All values below are estimates from a machine-learned model of what the named method would give, not calculations or measurements. Some random noise has been added.

For the interface between Co(0001) and zircon-type ScPO4(100) containing 10.5 S atoms per square nanometre (remark: not checked against measurements), the work of separation expected from ML-predicted r2SCAN is 0.3 J/m².
We report the ML-predicted r2SCAN+rVV10 work of separation after relaxation for the Au(111)/rock salt-type SrO(001) stack with 9.1e14 H atoms per square centimetre between the layers (remark: this method failed a lab check: a work of adhesion's change between two substrates) as 1.4 J/m2.
The ML-predicted r2SCAN relaxed work of adhesion for the interface between Tl(0001) and lithium niobate-type LiTaO3(10-10) containing F at 9.9 atoms per nm² (remark: not checked against measurements) is 0.73 J/m².
The separation energy per unit area (after relaxation, impurity kept on the side that minimizes the energy) that ML-predicted r2SCAN+rVV10 assigns to the Ba(110)/Ni2Si(210) (Co2Si structure) interface with a sheet density of 1.0e15 O atoms per cm² (remark: this method has passed no lab check, and failed one on pairs that react) is about 0.96 J/m².
In the case of the Li(110)/rock salt-type HfC(110) stack with H at 0.86 monolayer coverage between the layers (remark: this method has passed no lab check, and failed one on pairs that react), the work of separation (relaxed, with the impurity staying on whichever surface gives the lower energy) from ML-predicted r2SCAN+rVV10 is 2.3 J/m².
The ML-predicted r2SCAN interfacial work of separation (both surfaces relaxed, impurity retained by the one that binds it more strongly) for the Ir(001)/Li2CO3(001) (zabuyelite structure) stack with B at 0.60 monolayer coverage between the layers (remark: not checked against measurements) is 0.52 J/m2.
For a system consisting of the Pb(001)-on-MnP-type NiSi(011) interface carrying B impurities at 1.2e15 cm⁻² (remark: not checked against measurements), the ML-predicted r2SCAN separation energy per unit area (after relaxation, impurity kept on the side that minimizes the energy) is about 0.5 J/m².
ML-predicted r2SCAN puts the relaxed work of separation (cost per unit area of detaching the film, with the impurity on the more favourable face) for the Os(0001)/wurtzite-type ZnO(10-10) interface with a sheet density of 1.2e15 O atoms per cm² (remark: not checked against measurements) at 0.45 J/m².
Note on the Co(0001)/TiO2(101) (rutile structure) stack with Mn at 10.7 atoms per nm² between the layers (remark: this method failed a lab check: a work of adhesion's change between two substrates): relaxed adhesion energy (work per area to split the interface, minimized over which surface keeps the impurity) with ML-predicted r2SCAN+rVV10 is about 1.6 J/m2.
Q: What is the ML-predicted r2SCAN+rVV10 impurity-modified work of separation for the Ir(001)/zircon-type YVO4(100) junction incorporating an amount of Cr equivalent to 0.42 ML (remark: this method failed a lab check: a work of adhesion's change between two substrates)? A: 1.6 J/m².
